Values estimated by a neural network for possibly hypothetical materials (not simulated directly)

H<sub>5</sub>TaO<sub>5</sub> [C2/c, monoclinic] | ML-DFT-r2SCAN | electron effective mass m* 2.00 m₀